Estimates for ideal, clean interfaces

At the estimated r2SCAN+rVV10 level, a film of cubic NdSe(100) on rhombohedral RbDyS2(0001) (remark: this method failed a lab check: work of separation) shows an ideal work of separation of 0.22 J/m2.
According to estimated r2SCAN+rVV10, a film of hexagonal NbN(10-11) on rhombohedral BaTiF6(01-12) (remark: this method failed a lab check: work of separation) has an ideal work of separation of 1.57 J/m2.
At the estimated r2SCAN+rVV10 level, Im-3m K(110) on Fm-3m HfO2(111) (remark: this method failed a lab check: work of separation) shows an ideal work of separation of 0.65 J/m2.
At the estimated r2SCAN+rVV10 level, a film of B1 HoS(100) on cubic YB12(100) shows an ideal work of separation of 2.24 J/m2.
At the estimated r2SCAN+rVV10 level, a film of orthorhombic Hf3AlN(010) on cubic Ni3Ge(111) shows an ideal work of separation of 4.45 J/m2.
At the estimated r2SCAN+rVV10 level, a film of α-V3S(110) on fluorite-type PtIn2(110) shows an ideal work of separation of 2.24 J/m2.
At the estimated r2SCAN+rVV10 level, Pm-3m TbZn(100) on Fm-3m SrSe(100) (remark: this method failed a lab check: work of separation) shows an ideal work of separation of 0.82 J/m2.
According to estimated r2SCAN+rVV10, a film of tetragonal Ba2PbO4(112) on hexagonal AlN(10-10) has an ideal work of separation of 2.05 J/m2.
According to estimated r2SCAN+rVV10, a film of hexagonal Sm(0001) on MgCu2-type HfMo2(100) has an ideal work of separation of 3.49 J/m2.
At the estimated r2SCAN+rVV10 level, a film of orthorhombic perovskite SrNbO3(101) on cubic LaMg(100) shows an ideal work of separation of 2.89 J/m2.
At the estimated r2SCAN+rVV10 level, a film of MgCu2-type YNi2(100) on hexagonal Ta2GaC(0001) shows an ideal work of separation of 4.17 J/m2.
According to estimated r2SCAN+rVV10, Pm-3m VIr3(110) on P-43m Cu3NbSe4(100) (remark: this method failed a lab check: work of separation) has an ideal work of separation of 2.09 J/m2.
According to estimated r2SCAN+rVV10, a film of hexagonal Pt2B(10-10) on hexagonal close-packed Lu(0001) has an ideal work of separation of 4.67 J/m2.
According to estimated r2SCAN+rVV10, P4/mmm NbIr(100) on P63/mmc Ti(0001) has an ideal work of separation of 5.7 J/m2.
According to estimated r2SCAN+rVV10, a film of rhombohedral Ti8C5(01-12) on tetragonal MgF2(100) (remark: this method failed a lab check: work of separation) has an ideal work of separation of 0.94 J/m2.
According to estimated r2SCAN+rVV10, a film of tetragonal Ni2B(101) on cubic SrTiO3(110) (remark: this method failed a lab check: work of separation) has an ideal work of separation of 1.42 J/m2.
According to estimated r2SCAN+rVV10, Pm-3m NdCd(100) on P21/m ZrTe3(10-1) has an ideal work of separation of 2.48 J/m2.
According to estimated r2SCAN+rVV10, a film of orthorhombic RuB2(100) on face-centered cubic Pt(111) has an ideal work of separation of 4.27 J/m2.
At the estimated r2SCAN+rVV10 level, Hf(0001) on C-terminated tungsten carbide-type WC(0001) (remark: this method has passed no lab check, and failed one on pairs that react) shows an ideal work of separation of 8.07 J/m2.
According to estimated r2SCAN+rVV10, a film of pyrite-type PdSb2(100) on monoclinic Ga2O3(100) (remark: this method failed a lab check: work of separation) has an ideal work of separation of 0.38 J/m2.
According to estimated r2SCAN+rVV10, Fm-3m Pt(110) on I-42d AgInSe2(101) (remark: this method failed a lab check: work of separation) has an ideal work of separation of 2.23 J/m2.
At the estimated r2SCAN+rVV10 level, La(001) on BaO-terminated cubic perovskite-type BaSnO3(001) (remark: this method failed a lab check: a work of adhesion's change between two substrates) shows an ideal work of separation of 1.31 J/m2.
At the estimated r2SCAN+rVV10 level, I41md NbP(101) on Im-3m Na(110) shows an ideal work of separation of 1.72 J/m2.
According to estimated r2SCAN+rVV10, Pm-3m HfIr3(100) on P6/mmm YSi2(10-10) has an ideal work of separation of 6.74 J/m2.
At the estimated r2SCAN+rVV10 level, R-3c Ni3C(11-23) on Pm-3m TbZn(100) shows an ideal work of separation of 4.29 J/m2.
At the estimated r2SCAN+rVV10 level, a film of tetragonal TiAl(110) on MgCu2-type YNi2(100) shows an ideal work of separation of 3.19 J/m2.
At the estimated r2SCAN+rVV10 level, Na(110) on fluorite-type ThO2(110) (remark: this method failed a lab check: a work of adhesion's change between two substrates) shows an ideal work of separation of 0.53 J/m2.
At the estimated r2SCAN+rVV10 level, AgMg(110) on Mn5Si3-type Ti5Si3(10−10) (remark: this method has passed no lab check, and failed one on pairs that react) shows an ideal work of separation of 2.21 J/m2.
According to estimated r2SCAN+rVV10, a film of cubic LaNi2(100) on tetragonal Ba3SiO5(001) (remark: this method failed a lab check: work of separation) has an ideal work of separation of 1.5 J/m2.
At the estimated r2SCAN+rVV10 level, Fm-3m HoAs(100) on Fm-3m Al(100) shows an ideal work of separation of 1.28 J/m2.
At the estimated r2SCAN+rVV10 level, I4/mmm In(001) on P-3m1 La2O3(01-11) (remark: this method failed a lab check: work of separation) shows an ideal work of separation of 0.6 J/m2.
According to estimated r2SCAN+rVV10, a film of TiSi2(001) (Fddd) on orthorhombic ScSi(001) has an ideal work of separation of 2.39 J/m2.